Estimated by a model fitted to DFT

## 4H-SiC, extra Cl atom between lattice sites as a nearest neighbour of the P-on-C substitution
ML-predicted HSE06 results
remark: shallow levels aren't counted
ε(+2/0) referenced to the valence band edge: 1.86 eV

## HfZrO4 [Pc], complex of Ta at a Hf site and a Ta_Hf substitution, an ordered alloy
estimated HSE06 results
remark: shallow levels aren't counted
E(+2/+1) − E_VBM: 4.49 eV

## monoclinic HfO2, Mg-on-Hf substitution paired with one Na atom in place of a host Hf atom at nearest-neighbour distance
ML-predicted HSE06 results
remark: shallow levels aren't counted
thermodynamic charge transition level (-3/-5) from the valence band: 2.46 eV

## wurtzite GaN [P63mc], Cu at an interstitial site and Y at a site normally held by Ga on neighbouring sites
ML-HSE06 results
remark: shallow levels aren't counted
transition level above valence band (+2/+1): 0.59 eV